CaAuAl [P4/nmm] | ML-r2SCAN meta-GGA | predicted band gap: 0.00 eV
Sm$_{2}$O$_{2}$S [P-3m1], (10-10)-oriented surface, from the bulk band edges | ML-r2SCAN meta-GGA (remark: 4f levels left out) | VBM depth below vacuum: 6.18 eV
cubic NbC(100) grown on rhombohedral Sb$_{2}$TeSe$_{2}$(0001) | ML-r2SCAN+rVV10 (remark: this method failed a lab check) | work per unit area to separate the interface into two free surfaces: 0.58 J/m²
Ti3Zn3Cu13 [Fm-3m] | ML-r2SCAN meta-GGA | orientation-averaged linear expansion coefficient α(300 K): 14.0 10⁻⁶/K
Cs3W2N5 [P-3m1] | ML-r2SCAN meta-GGA | isotopically pure average lattice thermal conductivity at 300 K (r2SCAN, BTE): 1.47 W/(m·K)
Ti$_{4}$Ru$_{5}$Al [P4/mmm] | ML-r2SCAN meta-GGA | plasma frequency ω$_{p}$: 4.28 eV
amorphous Ge$_{0.31}$Si$_{0.09}$Sb$_{0.16}$Se$_{0.27}$S$_{0.17}$ | ML-r2SCAN+D3 (remark: a learned potential made the glass) | energy of formation: -0.15 eV/atom
BaLaCuSe$_{3}$ [Cmcm], (130)-oriented surface, from the bulk band edges | ML-HSE06 hybrid DFT | VBM depth below vacuum: 4.57 eV
LiLa(CO$_{3}$)$_{2}$ [C2/c], C$_{Li}$, in the growth that favours it most | ML-r2SCAN with HSE06 band edges (remark: further charges may be stable) | defect formation energy at mid-gap: 3.14 eV
amorphous WSiO$_{x}$N$_{y}$ (W:Si = 67:33, O:N = 50:50) | ML-r2SCAN meta-GGA (remark: a learned potential made the glass) | static k value: 13.9
α-CaF$_{2}$, Li$_{Ca}$ | ML-HSE06 hybrid DFT (remark: further charges may be stable) | (1-/0) defect level above the top of the valence band: 1.16 eV
tetragonal LaOF(101)/cubic GaAs(110) | ML-r2SCAN+rVV10 with HSE06 band edges | E$_{v}$(LaOF) - E$_{v}$(GaAs): -3.19 eV
amorphous La90Al6Ca4 oxide | ML-r2SCAN+rVV10 (remark: a learned potential made the glass) | density (d): 5.99 g/cm^3
MgZnTe2 [Pnma], at 300 K | ML-r2SCAN+rVV10 | isotopically pure κ$_{ph}$: 2.58 W/(m·K)
NaAg$_{2}$VF$_{11}$ [C2/m] | ML-HSE06 hybrid DFT | clamped-ion dielectric permittivity ε(∞): 3.39
Y$_{2}$IrSb$_{6}$ [Cmmm] | ML-r2SCAN meta-GGA | predicted band gap: 0.00 eV
Lu(SeO$_{3}$)F [P2$_{1}$/m], H$_{i}$ | ML-HSE06 hybrid DFT (remark: further charges may be stable) | (1-/0) defect level above the top of the valence band: 3.35 eV
Sb$_{2}$TeSeO [I4$_{1}$/amd] | ML-r2SCAN meta-GGA | clamped-ion dielectric permittivity ε(∞): 22.7
Zn$_{2}$BeTe$_{3}$ [P6$_{1}$] | ML-r2SCAN+rVV10 | ΔE$_{f}$: -0.48 eV/atom
amorphous Al$_{0.6}$Y$_{0.24}$Hf$_{0.16}$O$_{1.58}$ | ML-r2SCAN meta-GGA (remark: a learned potential made the glass) | static k value: 12.7
Sr$_{4}$PdPt$_{3}$ [Pmm2] | ML-r2SCAN meta-GGA | bulk modulus K: 51.9 GPa
Hg$_{2}$InBi$_{2}$ [P3m1] | ML-HSE06 hybrid DFT | predicted band gap: 0.00 eV
Fe$_{3}$O$_{4}$ [Pbam], (010)-oriented surface, from the bulk band edges | ML-r2SCAN meta-GGA | VBM depth below vacuum: 5.11 eV
Ag$_{4}$ZrS$_{4}$ [I-42m] | ML-r2SCAN meta-GGA | clamped-ion dielectric permittivity ε(∞): 6.30